A fitted model's guesses for materials that may not exist

LaC₂H₉ (R3̄m, no. 166)
functional: ML-r²SCAN
predicted E_g: 3.67 eV

Co₂GaInLa₆S₁₄ (P6₃, no. 173)
functional: ML-r²SCAN
predicted E_g: 1.20 eV

K2Re3Se3S3 (C2)
functional: ML-r²SCAN
predicted E_g: 1.64 eV

Ba₂HfSe₄ (R3̄m, no. 166)
functional: ML-r2SCAN+rVV10
predicted E_g: 0.96 eV

SrBaGeSe₄ (P2₁/m, no. 11)
functional: ML-r2SCAN+rVV10
predicted E_g: 1.94 eV

Ni2MnSe3 (Imm2)
functional: ML-r²SCAN
predicted E_g: 0.00 eV

TaP₄ (C2/c, no. 15)
functional: ML-r²SCAN
predicted E_g: 0.00 eV

Ca₃Zn₂Ag₁₃Sb₃Pt₂ (P3, no. 143)
functional: ML-r2SCAN+rVV10
predicted E_g: 0.00 eV

In₄CeP₈ (I4/mmm, no. 139)
functional: ML-r²SCAN
predicted E_g: 0.00 eV

Ba3CaAc20Se24 (C2/m)
functional: ML-r²SCAN
predicted E_g: 0.00 eV

Mn₂SiSnO₈ (Pm, no. 6)
functional: ML-r2SCAN+U
predicted E_g: 1.29 eV

Ni22As7S4 (Amm2)
functional: ML-r2SCAN+rVV10
predicted E_g: 0.00 eV